Estimated by a model fitted to DFT

- A-type lanthanum oxide, O vacancy adjacent to Cr at an interstitial site: ML-estimated hybrid DFT (HSE06) (remark: shallow levels aren't counted) (+4/+3) defect level above the top of the valence band 2.55 eV
- diamond-cubic Ge [Fd-3m], Pd on Ge's site next to interstitial Ni: estimated hybrid DFT (HSE06) (remark: shallow levels aren't counted) acceptor ionization energy (0/−1) 0.38 eV
- polar orthorhombic hafnium oxide [Pca2_1], substitutional Lu on the Hf site adjacent to substitutional Sc on the Hf site: estimated hybrid DFT (HSE06) (remark: shallow levels aren't counted) (+1/0) defect level above the top of the valence band 0.53 eV
- α-alumina [R-3c], substitutional Zr on the Al site adjacent to K at an interstitial site: estimated hybrid DFT (HSE06) (remark: shallow levels aren't counted) acceptor ionization energy (0/−1) 7.58 eV
- silicon, substitutional Pt dopant adjacent to Co at an interstitial site: estimated hybrid DFT (HSE06) (remark: shallow levels aren't counted) (+1/0) defect level above the top of the valence band 0.48 eV
- 2H-WSe2 [P63/mmc], Sr on W's site next to interstitial Co: estimated hybrid DFT (HSE06) (remark: shallow levels aren't counted) acceptor ionization energy (0/−1) 0.43 eV
- wurtzite AlN [P63mc], interstitial Al next to interstitial Fe: ML-predicted hybrid DFT (HSE06) (remark: shallow levels aren't counted) (+4/+3) defect level above the top of the valence band 1.77 eV
- CaF2 [Fm-3m], Al on Ca's site next to C on F's site: surrogate hybrid DFT (HSE06) (remark: shallow levels aren't counted) (+2/+1) defect level above the top of the valence band 4.33 eV
- α-quartz silica [P3_221], substitutional Y on the Si site adjacent to a Si vacancy: surrogate hybrid DFT (HSE06) (remark: shallow levels aren't counted) (−2/−3) defect level above the top of the valence band 6.2 eV
- diamond (carbon), Cr at an interstitial site adjacent to H at an interstitial site: ML-hybrid DFT (HSE06) (remark: shallow levels aren't counted) (+2/+1) defect level above the top of the valence band 0.32 eV
- monoclinic HZO [Pc], substitutional Mg on the Hf site adjacent to substitutional Zn on the Zr site, an ordered alloy: surrogate hybrid DFT (HSE06) (remark: shallow levels aren't counted) (−2/−4) defect level above the top of the valence band 1.79 eV
- fluorite ceria, substitutional Hf on the Ce site adjacent to substitutional Mn on the Ce site: ML-estimated hybrid DFT (HSE06) (remark: shallow levels aren't counted) (+1/0) defect level above the top of the valence band 1.2 eV
- zinc-blende silicon carbide, substitutional Ge on the C site adjacent to a Si vacancy: estimated hybrid DFT (HSE06) (remark: shallow levels aren't counted) (+1/0) defect level above the top of the valence band 0.67 eV
- ZnTe [F-43m], vacancy of Te next to interstitial Na: surrogate hybrid DFT (HSE06) (remark: shallow levels aren't counted) (+3/+1) defect level above the top of the valence band 0.57 eV
- wurtzite BeO [P63mc], Mg on Be's site next to Si on O's site: estimated hybrid DFT (HSE06) (remark: shallow levels aren't counted) acceptor ionization energy (0/−1) 4.85 eV
- β-gallium oxide, substitutional Fe on the Ga site adjacent to substitutional Fe on the Ga site: estimated hybrid DFT (HSE06) (remark: shallow levels aren't counted) acceptor ionization energy (0/−1) 3.83 eV
- rutile titanium dioxide, substitutional C on the O site adjacent to vanadium at an interstitial site: ML-estimated hybrid DFT (HSE06) (remark: shallow levels aren't counted) (+5/+3) defect level above the top of the valence band 2.39 eV
- monoclinic IGZO [P2/m], substitutional N on the O site adjacent to substitutional Sc on the Ga site, an ordered alloy: ML-hybrid DFT (HSE06) (remark: shallow levels aren't counted) (+4/0) defect level above the top of the valence band 0.99 eV
- beta-silicon nitride, substitutional Al on the Si site adjacent to O at an interstitial site: estimated hybrid DFT (HSE06) (remark: shallow levels aren't counted) (−1/−3) defect level above the top of the valence band 3.07 eV
- 2H-MoS2 [P63/mmc], As on Mo's site next to Sn on Mo's site: ML-hybrid DFT (HSE06) (remark: shallow levels aren't counted) (−1/−2) defect level above the top of the valence band 0.92 eV
- gallium arsenide, substitutional Cl on the As site adjacent to substitutional Y on the Ga site: ML-hybrid DFT (HSE06) (remark: shallow levels aren't counted) (+1/0) defect level above the top of the valence band 0.92 eV
- sinoite (disilicon dinitride oxide), substitutional B on the Si site adjacent to substitutional Ga on the N site: ML-hybrid DFT (HSE06) (remark: shallow levels aren't counted) (+3/+2) defect level above the top of the valence band 0.62 eV
- h-BN [P63/mmc], W on B's site next to interstitial Na: surrogate hybrid DFT (HSE06) (remark: shallow levels aren't counted) acceptor ionization energy (0/−1) 5.23 eV
- cubic yttrium oxide [Ia-3], Be at an interstitial site adjacent to N at an interstitial site: ML-predicted hybrid DFT (HSE06) (remark: shallow levels aren't counted) (+5/+4) defect level above the top of the valence band 0.21 eV
- gallium antimonide, substitutional Sr on the Ga site adjacent to Be at an interstitial site: surrogate hybrid DFT (HSE06) (remark: shallow levels aren't counted) (+1/−1) defect level above the top of the valence band 0.68 eV
- magnesium oxide, substitutional B on the Mg site adjacent to substitutional Cl on the O site: ML-hybrid DFT (HSE06) (remark: shallow levels aren't counted) (−1/−2) defect level above the top of the valence band 6.49 eV
- monoclinic ZrO2 [P21/c], B on Zr's site next to Ga on Zr's site: ML-estimated hybrid DFT (HSE06) (remark: shallow levels aren't counted) (+2/+1) defect level above the top of the valence band 0.59 eV
- gallium phosphide, substitutional W on the Ga site adjacent to a Ga vacancy: surrogate hybrid DFT (HSE06) (remark: shallow levels aren't counted) acceptor ionization energy (0/−1) 0.55 eV